According to ML-HSE, carbon at the oxygen position (C_O) in O11P2W2 [Pnma, orthorhombic] (remark: further charges may be stable) has a transition level above valence band (+1/0) of 3.19 eV. According to ML-r2SCAN+rVV10, MgO6Sr2W [P21/c, monoclinic] has a predicted band gap of 3.55 eV. According to an ML model of a dielectric-dependent hybrid+SOC, the SrTiO3/SrSnO3 heterojunction, pseudomorphic on SrZrO3(001) (remark: this method failed a lab check) has a hole barrier from the first layer into the second of 1.04 eV. According to an ML model of a learned potential, a-(MgO)0.557(SiO2)0.219(Al2O3)0.093(TiO2)0.131 has a density of 2.95 g/cm³.